Surrogate-model predictions

4H-SiC (P63mc), Al on Si's site next to interstitial Cu by ML-estimated HSE06 => binding energy (positive if they attract) (Fermi level at mid-gap) 0.85 eV
o-hafnia (Pca2$_{1}$), defect pair of Si on the Hf site and vanadium at an interstitial site by ML-estimated HSE06 => binding energy (positive if they attract) (Si_Hf(-2) + vanadium_i(-1) → Si_Hf–vanadium_i(-3)) 1.17 eV